# Approximate values from a learned model

formula	theory	remark	predicted Tauc optical gap [eV]
amorphous La23.6Al11.6B3.7Si2.5O49.2N9.4	ML-r2SCAN with HSE06's shift	a learned potential made the glass; this method failed a lab check	4.17
amorphous TaAsSb (atomic ratio Ta:As:Sb = 40:49:11)	ML-r2SCAN with HSE06's shift	a learned potential made the glass; this method failed a lab check	1.98
amorphous FeAsSe (atomic ratio Fe:As:Se = 19:22:59)	ML-r2SCAN with HSE06's shift	a learned potential made the glass; this method failed a lab check	1.60
amorphous La37.6Al2.4O60	ML-r2SCAN with HSE06's shift	a learned potential made the glass; this method failed a lab check	4.93
amorphous Si34Al27Zr21Mn18 oxynitride with 45% N	ML-r2SCAN with HSE06's shift	a learned potential made the glass; this method failed a lab check	3.61
amorphous Hf32.4Al3.6O51.9N12.2	ML-r2SCAN with HSE06's shift	a learned potential made the glass; this method failed a lab check	4.03
amorphous Nb19.1B7.7Ta4O69.2	ML-r2SCAN with HSE06's shift	a learned potential made the glass; this method failed a lab check	4.26
amorphous Bi31.7Ti5Si1.9O61.4	ML-r2SCAN with HSE06's shift	a learned potential made the glass; this method failed a lab check	3.25
amorphous AgGeSiSe (atomic ratio Ag:Ge:Si:Se = 7:30:20:43)	ML-r2SCAN with HSE06's shift	a learned potential made the glass; this method failed a lab check	0.86
amorphous Hf32.5Ge5.7O32.1N29.6	ML-r2SCAN with HSE06's shift	a learned potential made the glass; this method failed a lab check	3.30
amorphous Zr21.2P9La1.9O67.8	ML-r2SCAN with HSE06's shift	a learned potential made the glass; this method failed a lab check	5.37
amorphous Rh71Hf29 oxide	ML-r2SCAN with HSE06's shift	a learned potential made the glass; this method failed a lab check	3.65